Surrogate-model predictions for materials that may not exist (not calculations)

amorphous W80P12Na4Ba4 oxide; ML-r2SCAN (remark: a learned potential made the glass); static dielectric constant 10
InGa7O12 (P-1), Cu on Ga's site, in the growth that favours it most; ML-r2SCAN with HSE06 band edges (remark: further charges may be stable); formation energy with Fermi level in mid gap 1.3 eV